A fitted model's guesses for real and hypothetical materials.

Formula; Method; Remark; Predicted Tauc bandgap Eg [eV]
a-Si-P-Mg-O (cation ratio Si:P:Mg = 53:24:23); ML-r2SCAN with HSE06's shift; "a learned potential made the glass; this method failed a lab check"; 7.00
a-Hf-Al-Ba-O (cation ratio Hf:Al:Ba = 59:23:18); ML-r2SCAN with HSE06's shift; "a learned potential made the glass; this method failed a lab check"; 5.59
a-La-Ta-Al-O (cation ratio La:Ta:Al = 62:21:17); ML-r2SCAN with HSE06's shift; "a learned potential made the glass; this method failed a lab check"; 5.21
a-Hf₃₃.₁Mg₅.₈O₃₉.₁N₂₂; ML-r2SCAN with HSE06's shift; "a learned potential made the glass; this method failed a lab check"; 3.56
a-(Al₀.₅₄La₀.₄₆)₂O₃; ML-r2SCAN with HSE06's shift; "a learned potential made the glass; this method failed a lab check"; 5.72
amorphous hafnium-tin-gallium-sulfur (53 at.% Hf, 14 at.% Sn, 8 at.% Ga and 25 at.% S); ML-r2SCAN with HSE06's shift; "a learned potential made the glass; this method failed a lab check"; 2.41
amorphous Si54Ir30P16 oxide; ML-r2SCAN with HSE06's shift; "a learned potential made the glass; this method failed a lab check"; 4.44
a-Si-B-Hf-O (cation ratio Si:B:Hf = 62:24:14); ML-r2SCAN with HSE06's shift; "a learned potential made the glass; this method failed a lab check"; 6.59